formula  symmetry  functional  remark  result
AgMg(110) on a Pt-terminated PtCoO2(0001) substrate  -  ML-r²SCAN+rVV10  this method failed a lab check  ideal work of separation 4.50 J m⁻²
AgTiO2  #166  ML-HSE06  -  estimated band-gap energy 0.00 eV
Mg2Rh2Si  #127  ML-r2SCAN  -  bulk modulus B_0 125 GPa
Sc2S4O11  #14  ML-r²SCAN+U  -  conduction-band effective mass 5.2 m_e
hexagonal palladium silicide (11-21) deposited on orthorhombic barium magnesium fluoride (010)  -  ML-r²SCAN+rVV10  this method failed a lab check  ideal work of separation 0.42 J m⁻²
GaAs0.875P0.125/GaAs on Ge(110)  -  ML-HSE06 with spin–orbit coupling  this method failed a lab check  valence-band offset (first layer minus the second layer) -0.05 eV
tungsten(110) on a tantalum carbide (110) substrate  -  ML-r²SCAN+rVV10  this method failed a lab check  ideal work of separation 5.40 J m⁻²
In0.5625Al0.4375As0.75Sb0.25–cadmium selenide heterointerface, coherently strained to (110)-oriented GaSb  -  ML-HSE06 with spin–orbit coupling  this method failed a lab check  valence-band offset (first layer minus the second layer) 0.96 eV